monoclinic CoTaO4 (010) (#12), from the bulk band edges by ML-r2SCAN+U => ionization potential 6.8 eV
orthorhombic Tl2CuVS4 (#70) by ML-r2SCAN+rVV10 => mean electron effective mass 2.3 electron masses
monoclinic Tl2AlTe3 (#12) by ML-r2SCAN+rVV10 => bulk modulus 21 GPa
monoclinic BiAsO3 (#14) by ML-r2SCAN and r2SCAN+rVV10 => static dielectric constant 18
monoclinic CsYSeS (#11) by ML-hybrid DFT (HSE06) => electronic permittivity 4.6
rhombohedral Sn2(VO)3(PF6)F12 (#155) by ML-hybrid DFT (HSE06) => estimated band gap 3.7 eV
NaMgF3 (C2/c) by ML-DFT (r2SCAN) => static dielectric constant 6.4
Ag4ZnGa4 (I-4m2), (112) surface by ML-DFT (r2SCAN) => work function 4.3 eV
tetragonal Rh2PbH2 (101) (#139) by ML-DFT (r2SCAN) => adsorption energy of O by r2SCAN 0.8 eV
trigonal Ta2Au2Al2C (0001) (#164) by ML-RPBE => adsorption energy of H by RPBE 0.4 eV
Sr3Mo2O9 (C2/c) by ML-DFT (r2SCAN) => electronic permittivity 4.6
NaCd11GaPd3 (I4/mmm) by ML-DFT (r2SCAN) => formation energy -0.2 eV per atom
orthorhombic PbAl4O7 (#62) by ML-DFT (r2SCAN) => hole mass 5 m_e
monoclinic Ba8AuGa2 (#12) by ML-hybrid DFT (HSE06) => estimated band gap 0.0 eV
monoclinic CaGeO2 (#6) by ML-r2SCAN and r2SCAN+rVV10 => static dielectric constant 13
Sn2PbF6 (P-1) by ML-DFT (r2SCAN) => hole mass 2.4 m_e
orthorhombic Gd2NbO5 (#62) by ML-DFT (r2SCAN) (remark: without LO-TO splitting) => highest zone-center phonon frequency 755 cm⁻¹
amorphous Si58Y30Sr12 oxide by ML-r2SCAN+rVV10 (remark: a learned potential made the glass) => density 3.6 g/cm³
triclinic ZnAl2TeO3 (#1) by ML-DFT (r2SCAN) => static dielectric constant 9
Nb2AlC/InAlP2 (110) stack by ML-r2SCAN with HSE06 band edges (remark: this method failed a lab check) => electron barrier 0.8 eV
triclinic LaSbH4C6O6 (#1) by ML-r2SCAN+rVV10 => shear modulus 15 GPa
monoclinic Mg3Ag3Ga (#12) by ML-DFT (r2SCAN) => plasma frequency 5.9 eV
HfO2 covered by LaSb by ML-DFT (r2SCAN) (remark: a learned potential made the glass) => unrelaxed work of separation 2.0 J/m²
wurtzite-derived Zn3MoN4, Mo vacancy (V_{Mo}) by ML-r2SCAN with HSE06 band edges (remark: further charges may be stable) => transition level above valence band (0/-1) 2.5 eV
Mg5Cd2NiO8 (P4/mmm) by ML-r2SCAN+U => hole mass 1.0 m_e
tetragonal BaHgF4 (001) (#140), from the bulk band edges by ML-DFT (r2SCAN) => ionization potential 7.7 eV
VB/CdS (0001) stack by ML-r2SCAN with HSE06 band edges (remark: this method failed a lab check) => electron barrier -0.2 eV
Ti2Ta3B6 (Amm2) by ML-DFT (r2SCAN) => resistivity at 300 K 10 μΩ cm
tetragonal Sc2GaPo (#139) by ML-DFT (r2SCAN) => bulk modulus 60 GPa
Si1−xGex (x = 0.78125)/Si1−xSnx (x = 0.0625) heterojunction grown on Si0.25Ge0.75(001) by ML-HSE06 with spin–orbit coupling (remark: this method failed a lab check) => electron barrier from the first layer into the second -0.6 eV
trirutile-type lithium hexafluorogermanate, absolute temperature 300 K by ML-DFT (r2SCAN) => isotopically pure lattice thermal conductivity 4 W/(m K)
monoclinic Mg3Ag6Y (10-2) (#11) by ML-DFT (r2SCAN) => adsorption energy of H2O by r2SCAN -0.9 eV